These calculated values have been blurred a little, so none is exact

compound	symmetry	system	method	result
alpha-CaF2	-	complex formed by a F monovacancy and a La substitutional on Ca	approximate HSE06	Eb (energy cost of separating the pair) for neutral defects 0.56 eV
zinc-blende GaAs	-	complex formed by a Te substitutional on As and an O substitutional on As	approximate HSE06	Eb (energy cost of separating the pair) for Fermi level at the valence band maximum -0.1 eV
HfSiO4	I41/amd	B on Si's site next to F on O's site	approximate HSE06	Eb (energy cost of separating the pair) for neutral defects 6.45 eV
Al2O3	C2/m	Mn migration by the interstitial mechanism, θ-phase, charge 0, unpaired electrons: 3	approximate r2SCAN	migration barrier Em in the [0 1 0] direction 0.63 eV